Surrogate-model predictions

| Crystal | Functional | Remark | Work of interfacial separation [J/m2] |
|---|---|---|---|
| NdHg (111) [Pm-3m] on top of TiSi2 (001) [Fddd] | ML-estimated r2SCAN+rVV10 | - | 2.32 |
| Cmcm CaAg(001) on P-3m1 Ag2F(10-10) | ML-estimated r2SCAN+rVV10 | - | 3.08 |
| TiH2 (112) [I4/mmm] on top of Nb (110) [Im-3m] | ML-estimated r2SCAN+rVV10 | - | 2.92 |
| Ni3Sn4 (100) [C2/m] on top of SrSn (111) [Cmcm] | ML-estimated r2SCAN+rVV10 | - | 1.94 |
| SrN6 (011) [Fddd] on top of LaYO3 (100) [Pnma] | ML-estimated r2SCAN+rVV10 | - | 1 |
| KI (110) [Fm-3m] on top of InGaAs2 (100) [P-4m2] [zincblende (110)] | ML-estimated r2SCAN+rVV10 | - | 0.31 |
| R-3m PdCoO2(0001) on F-43m CdSe(110) | ML-estimated r2SCAN+rVV10 | this method failed a lab check: work of separation | 2.15 |
| SbI3 (0001) [R-3] on top of GaP (111)A [F-43m] | ML-estimated r2SCAN+rVV10 | - | 0.78 |
| ZrSi2 (001) [Cmcm] on top of V (110) [Im-3m] | ML-estimated r2SCAN+rVV10 | - | 3.96 |
| Lu (10-10) [P63/mmc] on top of TiN (100) [Fm-3m] | ML-estimated r2SCAN+rVV10 | - | 2.56 |
| BaAg5 (0001) [P6/mmm] on top of BiNbO4 (100) [Pnna] | ML-estimated r2SCAN+rVV10 | this method failed a lab check: work of separation | 1.29 |
| Nb (100) [Im-3m] on top of Ir3Si (001) [I4/mcm] | ML-estimated r2SCAN+rVV10 | - | 5.56 |